{"formula": "Pd8CuNi2", "sg": "C2/m", "case": "(11-2) surface", "xc": "ML-r²SCAN", "work function φ [eV]": 4.96}
{"formula": "Rb2InGaO4", "sg": "P2/m", "case": "neutral O vacancy, O-rich", "xc": "ML-r²SCAN", "E_f [eV]": 4.74}
{"formula": "amorphous SiO₂/HfO₂ stack with an oxide layer whose cations are 75% germanium and 25% vanadium", "xc": "ML-r²SCAN", "remark": "a learned potential made the glass; this method failed a lab check; the HfO2 is largely crystalline", "Vt shift [V]": -0.131}
{"formula": "glassy Sn–Sr–Hf–Ga–O (17.6 at.% Sn, 13.7 at.% Sr, 5.3 at.% Hf, 1.5 at.% Ga and 61.8 at.% O)", "xc": "ML-r²SCAN+rVV10", "remark": "a learned potential made the glass", "formation energy relative to the pure elements [eV/atom]": -2.54}
{"formula": "AsN₃", "sg": "R3m, #160", "xc": "ML-vdW-DF3-opt2", "ΔEf [eV/atom]": 0.26}
{"formula": "Zr₂Pt₂GaSb", "sg": "I4̄2d, #122", "xc": "ML-r²SCAN", "low-frequency dielectric constant": 20.5}
{"formula": "TiN(001) on AlF3(10−10) (rhombohedral trifluoride structure)", "xc": "ML-r²SCAN+rVV10 with HSE06 band edges", "n-type barrier height [eV]": 1.82}
{"formula": "GaAs0.9375P0.0625/Al0.75Ga0.25As0.9375P0.0625 on InAs(001)", "xc": "ML-HSE06 with spin–orbit coupling", "remark": "this method failed a lab check", "conduction band lineup (second layer measured from the first layer) [eV]": 0.54}
{"formula": "YIr on c-BN(001)", "xc": "ML-r²SCAN", "specific interfacial energy [J/m^2]": 2.83}
{"formula": "Sr₂₀OTe₁₉", "sg": "Pmc2₁, #26", "xc": "ML-r²SCAN+rVV10", "elastic shear modulus [GPa]": 20.4}
{"formula": "interface of aluminum antimonide with In₀.₈₇₅Al₀.₁₂₅As₀.₁₈₇₅P₀.₈₁₂₅ (substrate: GaSb(001))", "xc": "ML-HSE06 with spin–orbit coupling", "remark": "this method failed a lab check", "conduction band lineup (second layer measured from the first layer) [eV]": -0.90}
{"formula": "CdSb₂F₁₂", "sg": "P1̄, #2", "case": "at T = 300 K", "xc": "ML-r²SCAN+rVV10", "isotopically pure lattice thermal conductivity [W/(m K)]": 1.08}
{"formula": "1L palladium diselenide supported on palladium(100)", "xc": "ML-r²SCAN+rVV10", "work of adhesion W_adh for rigid separation [J/m^2]": 1.92}
{"formula": "Os(0001) on TiO2-ended BaTiO3(001) (cubic perovskite structure)", "xc": "ML-r²SCAN+rVV10 with HSE06 band edges", "n-type barrier height [eV]": 0.19}
{"formula": "Bi₂Ti₄O₁₁", "sg": "C2/c, #15", "xc": "ML-r²SCAN+U", "ΔEf [eV/atom]": -2.75}
{"formula": "TiAl(101) on LaInO3(100) (orthorhombic perovskite structure)", "xc": "ML-r²SCAN+rVV10 with HSE06 band edges", "n-type barrier height [eV]": 0.66}
{"formula": "interface of β-Al₁.₂₅In₀.₂₅Ga₀.₅O₃ with β-Al₀.₅In₀.₂₅Ga₁.₂₅O₃ (substrate: β-AlIn₀.₂₅Ga₀.₇₅O₃(010))", "xc": "an ML model of a dielectric-dependent hybrid with spin–orbit coupling", "remark": "this method failed a lab check", "conduction band lineup (second layer measured from the first layer) [eV]": -0.53}
{"formula": "Ba2C", "sg": "P42/mnm", "xc": "ML-r²SCAN+rVV10", "bulk modulus [GPa]": 16.9}
{"formula": "rhombohedral KYS₂(101̄4)/gallium selenide (0001) (P6₃/mmc) heterojunction", "xc": "ML-r²SCAN+rVV10 with HSE06 band edges", "valence band lineup (film measured from the substrate) [eV]": 0.01}
{"formula": "D03 triiron aluminide (110) on a cubic titanium nitride (100) substrate", "xc": "ML-r²SCAN+rVV10", "remark": "this method failed a lab check", "work of separation (WoS) [J/m^2]": 2.25}
{"formula": "HfMoMn4", "sg": "F-43m", "case": "(100) surface", "xc": "ML-r²SCAN", "work function φ [eV]": 3.93}
{"formula": "HfZrBiAs(0001)", "sg": "P6̄m2, #187", "xc": "ML-r²SCAN", "specific surface energy [J/m^2]": 1.40}
{"formula": "Sr₆Ge₂NS", "sg": "P2₁/c, #14", "xc": "ML-HSE06", "estimated E_gap [eV]": 0.00}
{"formula": "Ta₅Si₃", "sg": "I4/mcm, #140", "case": "vacancy-mediated tantalum self-diffusion, path: the easiest", "xc": "ML-r²SCAN on a learned potential's paths", "diffusion energy barrier [eV]": 1.91}